A fitted model's guesses for possibly hypothetical materials (not first-principles results)

| crystal | symmetry | system | theory | energy of formation [eV] |
|---|---|---|---|---|
| CrFe3 | Pm-3m, no. 221 | neutral V_Fe defect, Fe-rich | ML-DFT (r2SCAN) | 2.00 |
| Ti3S3N2 | Cmcm | neutral S vacancy, S-rich | ML-DFT (r2SCAN) | 1.98 |